## In0.125Al0.8125Ga0.0625N/In0.375Al0.5Ga0.125N on GaN(10−10)
ML-HSE06 with spin–orbit coupling results
remark: this method failed a lab check
VBO (In₀.₁₂₅Al₀.₈₁₂₅Ga₀.₀₆₂₅N − In₀.₃₇₅Al₀.₅Ga₀.₁₂₅N): -0.49 eV

## GaAs/In0.3125Ga0.6875As0.8125P0.1875 on In0.6875Al0.3125P(110)
ML-HSE06 with spin–orbit coupling results
remark: this method failed a lab check
VBO (GaAs − In₀.₃₁₂₅Ga₀.₆₈₇₅As₀.₈₁₂₅P₀.₁₈₇₅): 0.10 eV

## In₀.₆₈₇₅Al₀.₃₁₂₅As₀.₅P₀.₅/InAsP (P content 75%) heterojunction, pseudomorphic on InP(001)
ML-HSE06 with spin–orbit coupling results
remark: this method failed a lab check
VBO (In₀.₆₈₇₅Al₀.₃₁₂₅As₀.₅P₀.₅ − InAs₀.₂₅P₀.₇₅): -0.06 eV

## InAlN (In content 25%)/AlGaN (Al content 81.25%) heterojunction, pseudomorphic on AlN(0001)
ML-HSE06 with spin–orbit coupling results
remark: this method failed a lab check
VBO (In₀.₂₅Al₀.₇₅N − Al₀.₈₁₂₅Ga₀.₁₈₇₅N): 0.59 eV